Estimates for ideal, clean interfaces

- titanium disilicide (010) (Cmcm)/neodymium oxyselenide (0001) (P-3m1): ML-predicted r²SCAN+rVV10 (remark: this method failed a lab check: work of separation) work of separation 1.77 J/m²
- chromium monoboride (010) (Cmcm)/Ba₂ZnN₂(001) (I4/mmm): ML-predicted r²SCAN+rVV10 (remark: this method failed a lab check: work of separation) work of separation 2.4 J/m²
- Pnnm CuSe2(010) on P42/mnm MgSb2O6(001): ML-predicted r²SCAN+rVV10 (remark: this method failed a lab check: work of separation) work of separation 0.54 J/m²
- lanthanum(001)/indium tantalate (−111) interface: ML-predicted r²SCAN+rVV10 (remark: this method failed a lab check: a work of adhesion's change between two substrates) work of separation 2.88 J/m²
- Fm-3m RbCl(100) on Cmce P(010): ML-predicted r²SCAN+rVV10 work of separation 0.24 J/m²
- indium monosulfide (101) (Pnnm)/Ba₂BiSbO₆(0001) (R-3): ML-predicted r²SCAN+rVV10 work of separation 0.89 J/m²
- Cu₃Au(110) (Pm-3m)/Gd₂BiO₂(101) (I4/mmm): ML-predicted r²SCAN+rVV10 work of separation 1.51 J/m²
- lanthanum(001)/molybdenum monocarbide (10−11) interface: ML-predicted r²SCAN+rVV10 (remark: this method has passed no lab check, and failed one on pairs that react) work of separation 3.08 J/m²
- lead sulfide (111) (Fm-3m)/barium titanate (110) (P4mm): ML-predicted r²SCAN+rVV10 work of separation 0.34 J/m²
- Ibam Ba2ZnBi2(010) on Fm-3m NaI(100): ML-predicted r²SCAN+rVV10 work of separation 0.31 J/m²
- niobium nitride (100) (Fm-3m)/niobium phosphide (103) (I4₁md): ML-predicted r²SCAN+rVV10 work of separation 2.08 J/m²
- Pm-3m LaCd(100) on Pm-3m MgAu(111): ML-predicted r²SCAN+rVV10 work of separation 2.58 J/m²
- Sb₂Te(0001) (P-3m1)/iridium oxide (110) (P4₂/mnm): ML-predicted r²SCAN+rVV10 work of separation 1.49 J/m²
- gallium(010)/tantalum pentoxide (110) interface: ML-predicted r²SCAN+rVV10 (remark: this method failed a lab check: a work of adhesion's change between two substrates) work of separation 0.91 J/m²
- cobalt digermanide (111) (Cmce)/LiPb(10-11) (R-3m): ML-predicted r²SCAN+rVV10 work of separation 1.38 J/m²
- cobalt aluminide (110)/TiAl-terminated Ti₃AlN(001) interface: ML-predicted r²SCAN+rVV10 (remark: this method has passed no lab check, and failed one on pairs that react) work of separation 3.47 J/m²
- Ni₃Sn₄(100) (C2/m)/NbRh₃(100) (Pm-3m): ML-predicted r²SCAN+rVV10 work of separation 3.88 J/m²
- dinickel silicide (001) (Pnma)/dicobalt boride (110) (I4/mcm): ML-predicted r²SCAN+rVV10 work of separation 4.95 J/m²
- InGaO₃(0001) (P6₃/mmc)/carbon(111) (Fd-3m): ML-predicted r²SCAN+rVV10 work of separation 2.9 J/m²
- pentatitanium trisilicide (10-10) (P6₃/mcm)/zinc diselenide (110) (Pa-3): ML-predicted r²SCAN+rVV10 (remark: this method failed a lab check: work of separation) work of separation 3.23 J/m²
- scandium digermanide (021) (Cmcm)/silver copper sulfide (110) (Cmcm): ML-predicted r²SCAN+rVV10 (remark: this method failed a lab check: work of separation) work of separation 1.42 J/m²
- copper monotelluride (001) (Pmmn)/barium stannate (110) (Pm-3m): ML-predicted r²SCAN+rVV10 (remark: this method failed a lab check: work of separation) work of separation 0.38 J/m²
- scandium trialuminide (110) (Pm-3m)/yttrium fluorosulfide (10-10) (P6₃/mmc): ML-predicted r²SCAN+rVV10 (remark: this method failed a lab check: work of separation) work of separation 1.2 J/m²
- TmAu(111) (Pm-3m)/Sr₄P₂O(101) (I4/mmm): ML-predicted r²SCAN+rVV10 (remark: this method failed a lab check: work of separation) work of separation 1.57 J/m²